Surrogate-model predictions

With estimated r2SCAN+rVV10, we obtain for the TbNiSb(110)/Ta$_{2}$O$_{5}$(110) interface a separation work of 1.72 J/m2.
With estimated r2SCAN+rVV10, we obtain for the SrTiN$_{2}$(001)/trigonal Si$_{3}$N$_{4}$(10$\bar{1}$0) interface a separation work of 2.29 J/m2.
Calculations on the ScS(100)/RuAl(110) interface with estimated r2SCAN+rVV10 yield a separation work of 2.37 J/m2.
With estimated r2SCAN+rVV10, we obtain for the CsCuO(010)/CaMg$_{2}$Bi$_{2}$(10$\bar{1}$1) interface a separation work of 0.47 J/m2.
With estimated r2SCAN+rVV10, we obtain for the Mo$_{2}$GaC(0001)/WSi$_{2}$(110) interface a separation work of 5.15 J/m2.
Calculations on the Fe$_{2}$B(101)/HgCdO$_{2}$(11$\bar{1}$) interface with estimated r2SCAN+rVV10 (remark: this method failed a lab check: work of separation) yield a separation work of 1.9 J/m2.
With estimated r2SCAN+rVV10, we obtain for the FeRh(110)/K$_{2}$PdCl$_{4}$(201) interface (remark: this method failed a lab check: work of separation) a separation work of 1.1 J/m2.
Calculations on the Mo$_{3}$Ga(110)/ScAlO$_{3}$(100) interface with estimated r2SCAN+rVV10 (remark: this method failed a lab check: work of separation) yield a separation work of 2.3 J/m2.
With estimated r2SCAN+rVV10, we obtain for Cr(110) on top of Nb$_{2}$C(01$\bar{1}$1) (remark: this method has passed no lab check, and failed one on pairs that react) an ideal work of separation (W$_{sep}$) of 4.08 J/m2.
With estimated r2SCAN+rVV10, we obtain for the YRh$_{2}$(111)/CaZn$_{2}$P$_{2}$(0001) interface (remark: this method failed a lab check: work of separation) a separation work of 2.43 J/m2.
With estimated r2SCAN+rVV10, we obtain for the Mn$_{2}$Au(001)/CaF$_{2}$(111) interface (remark: this method failed a lab check: work of separation) a separation work of 0.71 J/m2.
With estimated r2SCAN+rVV10, we obtain for the IrGe(001)/KLaO$_{2}$(10$\bar{1}$4) interface (remark: this method failed a lab check: work of separation) a separation work of 1.22 J/m2.
With estimated r2SCAN+rVV10, we obtain for the PdCoO$_{2}$(0001)/rhombohedral GeTe(11$\bar{2}$0) interface (remark: this method failed a lab check: work of separation) a separation work of 2.97 J/m2.
Calculations on Fm-3m Cu(111) on I-42m Cu2CdGeTe4(001) with estimated r2SCAN+rVV10 (remark: this method failed a lab check: work of separation) yield a separation work of 1.34 J/m2.
With estimated r2SCAN+rVV10, we obtain for the Bi(01$\bar{1}$2)/TaRu(101) interface a separation work of 2.36 J/m2.
Calculations on Cmce CoGe2(111) on Pm-3m MgPd(111) with estimated r2SCAN+rVV10 yield a separation work of 2.44 J/m2.
Calculations on the LaZn(110)/tetragonal HfO$_{2}$(101) interface with estimated r2SCAN+rVV10 (remark: this method failed a lab check: work of separation) yield a separation work of 1.41 J/m2.
Calculations on Pm-3m LuMg(100) on P2/c MgWO4(110) with estimated r2SCAN+rVV10 (remark: this method failed a lab check: work of separation) yield a separation work of 2.72 J/m2.
With estimated r2SCAN+rVV10, we obtain for P4/mmm MnIr(110) on Fm-3m Rh(110) a separation work of 4.94 J/m2.
With estimated r2SCAN+rVV10, we obtain for the Na(100)/Cu$_{3}$TaTe$_{4}$(100) interface (remark: this method failed a lab check: work of separation) a separation work of 0.98 J/m2.
Calculations on Re(0001) on top of SrO(110) with estimated r2SCAN+rVV10 (remark: this method failed a lab check: a work of adhesion's change between two substrates) yield an ideal work of separation (W$_{sep}$) of 1.42 J/m2.
Calculations on the BaNb$_{7}$O$_{9}$(001)/Mo$_{5}$Si$_{3}$(100) interface with estimated r2SCAN+rVV10 yield a separation work of 2.14 J/m2.
With estimated r2SCAN+rVV10, we obtain for P-6m2 LiPd(0001) on P21/m HfSe3(001) (remark: this method failed a lab check: work of separation) a separation work of 2.05 J/m2.
With estimated r2SCAN+rVV10, we obtain for the Hf$_{2}$Si(101)/CoSi$_{2}$(111) interface a separation work of 3.59 J/m2.
With estimated r2SCAN+rVV10, we obtain for the Rh$_{2}$P(111)/CaI$_{2}$(0001) interface (remark: this method failed a lab check: work of separation) a separation work of 0.4 J/m2.
Calculations on the TbAsO$_{4}$(100)/KHgF$_{3}$(110) interface with estimated r2SCAN+rVV10 yield a separation work of 1.16 J/m2.
Calculations on F-43m ScNiSb(110) on R-3m B6As(10-11) with estimated r2SCAN+rVV10 yield a separation work of 2.34 J/m2.
Calculations on the CuAl(001)/ZrW$_{2}$(100) interface with estimated r2SCAN+rVV10 yield a separation work of 4.12 J/m2.
Calculations on the Pd$_{3}$Te$_{2}$(110)/BiS$_{2}$(10$\bar{1}$) interface with estimated r2SCAN+rVV10 (remark: this method failed a lab check: work of separation) yield a separation work of 1.11 J/m2.
Calculations on a CaCrO₄(100)/BaSnF₆(112̄0) stack with estimated r2SCAN+rVV10 yield a separation work of 0.4 J/m2.
Calculations on Pm-3m TiIr3(100) on P6/mmm ScB2(11-20) with estimated r2SCAN+rVV10 yield a separation work of 5.12 J/m2.
With estimated r2SCAN+rVV10, we obtain for the LaRh(010)/trigonal La$_{2}$O$_{3}$(0001) interface (remark: this method failed a lab check: work of separation) a separation work of 0.81 J/m2.